Surrogate-model predictions

ScSi (010) (Cmcm) deposited on Ag<sub>2</sub>O (110) (Pn-3m) / surrogate r2SCAN+rVV10 (remark: this method failed a lab check: work of separation) / work of separation: 3.99 J/m²
Rh (111) (Fm-3m) deposited on MgAg (110) (Pm-3m) / surrogate r2SCAN+rVV10 / work of separation: 3.48 J/m²
ZrNi<sub>3</sub> (10-10) (P6<sub>3</sub>/mmc) deposited on ZrRh<sub>3</sub> (110) (Pm-3m) / surrogate r2SCAN+rVV10 / work of separation: 4.34 J/m²
R-3m Sb2Te3(0001) on Fm-3m Cs2TeCl6(111) / surrogate r2SCAN+rVV10 / work of separation: 0.21 J/m²
IrO<sub>2</sub> (100) (P4<sub>2</sub>/mnm) deposited on Ba<sub>3</sub>P<sub>4</sub> (100) (Fdd2) / surrogate r2SCAN+rVV10 (remark: this method failed a lab check: work of separation) / work of separation: 2.9 J/m²
Pt(001) on Nb2C(01−11) (anti-CdI2 structure) / surrogate r2SCAN+rVV10 (remark: this method has passed no lab check, and failed one on pairs that react) / work of separation: 4.9 J/m²
Sr (10-10) (P6<sub>3</sub>/mmc) deposited on Na (100) (Im-3m) / surrogate r2SCAN+rVV10 / work of separation: 0.53 J/m²
TiRe (100) (Pm-3m) deposited on Ga<sub>2</sub>S<sub>3</sub> (010) (Cc) / surrogate r2SCAN+rVV10 (remark: this method failed a lab check: work of separation) / work of separation: 2.48 J/m²
HfW<sub>2</sub> (100) (Fd-3m) deposited on Li (100) (Im-3m) / surrogate r2SCAN+rVV10 / work of separation: 2.39 J/m²
PrHg (111) (Pm-3m) deposited on Cd (0001) (P6<sub>3</sub>/mmc) / surrogate r2SCAN+rVV10 / work of separation: 1.5 J/m²
CuPd(110) on Ta-ended Ta2AlC(0001) (211 MAX structure) / surrogate r2SCAN+rVV10 (remark: this method has passed no lab check, and failed one on pairs that react) / work of separation: 4.82 J/m²
Ni(111) on O-ended PdCoO2(0001) (delafossite structure) / surrogate r2SCAN+rVV10 (remark: this method has passed no lab check, and failed one on pairs that react) / work of separation: 3.68 J/m²
ZrB<sub>12</sub> (111) (Fm-3m) deposited on TaB<sub>2</sub> (0001) (P6/mmm) / surrogate r2SCAN+rVV10 / work of separation: 7.3 J/m²
FePd (101) (P4/mmm) deposited on PbTe (100) (Fm-3m) / surrogate r2SCAN+rVV10 (remark: this method failed a lab check: work of separation) / work of separation: 1.53 J/m²
TiAlN<sub>2</sub> (001) (P4/mmm) [rock salt (100)] deposited on In (101) (I4/mmm) / surrogate r2SCAN+rVV10 / work of separation: 1.52 J/m²
Zr (10-10) (P6<sub>3</sub>/mmc) deposited on Tm (10-11) (P6<sub>3</sub>/mmc) / surrogate r2SCAN+rVV10 / work of separation: 2.75 J/m²